These calculated values have been blurred a little, so none is exact

With approximate HSE06 hybrid DFT, we obtain for Sc at the Ga position neighboring O at the N position in GaN a complex binding energy (Fermi level at the conduction band minimum, positive means attraction) of 0.37 eV.
With approximate HSE06 hybrid DFT, we obtain for Mg at the Hf position neighboring Al at the Hf position in polar orthorhombic HfO2 in Pca21 a complex binding energy (Fermi level at the conduction band minimum, positive means attraction) of -0.26 eV.
Calculations on H in an interstitial position neighboring Sn at the Si position in α-quartz SiO2 in P3221 with approximate HSE06 hybrid DFT yield a complex binding energy (neutral defects, positive means attraction) of 1.58 eV.
Calculations on N on Se's site next to a vacancy of Zn in zinc-blende ZnSe in F-43m with approximate HSE06 hybrid DFT (remark: the host may rearrange around N_Se–v_Zn(+1); N_Se–v_Zn can rearrange into a lower defect; the host may rearrange around v_Zn(+1)) yield a complex binding energy (N_Se′ + V_Zn• + h⁺ ⇌ (N_Se–V_Zn)•, positive means attraction) of 1.66 eV.
Calculations on Ti at the In position neighboring Mg at the In position in cubic In2O3 with approximate HSE06 hybrid DFT yield a complex binding energy (neutral defects, positive means attraction) of 2.46 eV.
With approximate HSE06 hybrid DFT, we obtain for F in an interstitial position neighboring Al at the Zr position in baddeleyite (ZrO2) (remark: Al_Zr–F_i(0) can rearrange into a lower defect; Al_Zr–F_i can rearrange into a lower defect; the host may rearrange around F_i(0); F_i can rearrange into a lower defect) a complex binding energy (neutral defects, positive means attraction) of 2.39 eV.
Calculations on Ga at the Hf position neighboring Ga at the Hf position in HfZrO4 in Pc (long-range-ordered alloy) with approximate HSE06 hybrid DFT (remark: the host may rearrange around Ga_Hf–Ga_Hf(0)) yield a complex binding energy (neutral defects, positive means attraction) of 1.24 eV.
With approximate HSE06 hybrid DFT, we obtain for an O-site vacancy neighboring Ca at the Ga position in β-Ga2O3 a complex binding energy (Ca_Ga′ + V_O•• ⇌ (Ca_Ga–V_O)•, positive means attraction) of 1.28 eV.
With approximate HSE06 hybrid DFT, we obtain for substitutional Se neighboring substitutional In in Si a complex binding energy (neutral defects, positive means attraction) of 2.09 eV.
With approximate HSE06 hybrid DFT, we obtain for Ge at the Si position neighboring Ge at the Si position in 4H-SiC in P63mc a complex binding energy (Fermi level at the valence band maximum, positive means attraction) of -0.24 eV.
Calculations on an Al-site vacancy neighboring Sc at the Al position in AlN with approximate HSE06 hybrid DFT (remark: Sc_Al–v_Al can rearrange into a lower defect; v_Al can rearrange into a lower defect) yield a complex binding energy (Sc_Al× + V_Al′′′ ⇌ (Sc_Al–V_Al)′′′, positive means attraction) of 0.63 eV.
Calculations on Si on Ga's site next to a vacancy of Ga in zinc-blende GaAs in F-43m with approximate HSE06 hybrid DFT (remark: v_Ga can rearrange into a lower defect) yield a complex binding energy (Fermi level at the conduction band minimum, positive means attraction) of 0.77 eV.
Calculations on H in an interstitial position neighboring Li at the Be position in wurtzite BeO with approximate HSE06 hybrid DFT yield a complex binding energy (Fermi level at the conduction band minimum, positive means attraction) of -0.53 eV.
Calculations on N at the O position neighboring C at the Al position in sapphire (Al2O3) with approximate HSE06 hybrid DFT yield a complex binding energy (C_Al• + N_O′ ⇌ (C_Al–N_O)×, positive means attraction) of 2.93 eV.
With approximate HSE06 hybrid DFT, we obtain for Si at the B position neighboring Be at the B position in zinc-blende BN a complex binding energy (Be_B′ + Si_B• ⇌ (Be_B–Si_B)×, positive means attraction) of 0.99 eV.
Calculations on a Si-site vacancy neighboring B at the Ge position in zinc-blende SiGe in F-43m (long-range-ordered alloy) with approximate HSE06 hybrid DFT yield a complex binding energy (neutral defects, positive means attraction) of 0.52 eV.
With approximate HSE06 hybrid DFT, we obtain for P at the Te position neighboring Na at the Cd position in CdTe (remark: the host may rearrange around Na_Cd–P_Te(0); a lower state of Na_Cd–P_Te(0) may be missing; the host may rearrange around P_Te(+1)) a complex binding energy (Na_Cd′ + P_Te• ⇌ (Na_Cd–P_Te)×, positive means attraction) of 0.59 eV.
Calculations on C on S's site next to Nb on Mo's site in 2H-MoS2 in P63/mmc with approximate HSE06 hybrid DFT yield a complex binding energy (Fermi level at the valence band maximum, positive means attraction) of -0.34 eV.